Estimates, from a fitted model

# ML-estimated band gap [eV]; ML-estimated shear modulus [GPa]
Ta3Cl8 | 1.24 15.6
LiAg2Cl3 (Pnma, no. 62) | 3.86 7.9
Sr10Cr3Cl3O13 | 2.63 46.1
C12Cl10O | 2.23 4.36
AgGaBr4 | 3.90 6.2
TiSe0.5S1.5 | 0.47 26.7
TlBiTeSe | 0.05 19.7
CrBiSCl2 | 1.04 18.3
AlPS3.8O0.2 | 3.50 10.9
Ta3O4 | 0.19 107
Zn0.84Mn0.16Te | 2.28 20.6
Sr2SiO2S2 | 4.41 30.7
AgGa(SO4)2 | 4.98 31.1
Mn2B2Se7 | 1.64 17.5
BaLi2Ta0.3Nb1.7O7 | 3.41 65
Ba4Nb2Te9 | 0.76 13.5
Sr2RhZr0.8Hf0.2O6 | 1.08 60
Ge0.1Sn0.9Bi6Se10 | 0.48 20.1
MoSe1.18S0.82 | 1.67 36.2
SmCd3P3 | 0.89 34.2
ZrCs2SrSe4 | 2.64 10.0
Al0.01P0.01Se0.99Zn0.99 | 2.67 28.4
Na3Tb0.3Dy2.7Te2O12 | 3.93 61
Ba2YAl3S8 | 3.95 22.2